crystal & space group & functional & remark & result \\
\hline
O6PdHg(111) surface & Cmcm, no. 63 & ML-r2SCAN+rVV10 & - & surface energy 0.38 J m-2 \\
V2H/SiGe(110) & - & ML-r2SCAN with HSE06 band edges & this method failed a lab check & n-SBH 0.62 eV \\
rhombohedral Bi2Te3(0001)/tetragonal KInTe2(110) stack & - & ML-r2SCAN+rVV10 & this method failed a lab check & work of separation 0.23 J m-2 \\
amorphous Hf–Ge–As (14 at.% Hf, 68 at.% Ge and 18 at.% As) & - & ML-r2SCAN+rVV10 & a learned potential made the glass & per-atom formation energy -0.05 eV per atom \\
amorphous Zn56Si26Ga18 oxide & - & ML-r2SCAN+rVV10 & a learned potential made the glass & volumetric mass density 4.44 g cm⁻³ \\
AlPO7NH3Cr & P3, no. 143 & ML-hybrid DFT (HSE06) & - & predicted band-gap energy 4.03 eV \\
In0.1875Ga0.8125As0.5625P0.4375/GaAs1−xPx (x = 0.5) heterostructure (substrate: GaAs(001)) & - & ML-HSE06 + SOC & this method failed a lab check & conduction band offset Ec(GaAs0.5P0.5) − Ec(In0.1875Ga0.8125As0.5625P0.4375) 0.21 eV \\
InTmI4 & P42/mcm & ML-r2SCAN+rVV10 & 4f levels left out & predicted band-gap energy 2.28 eV \\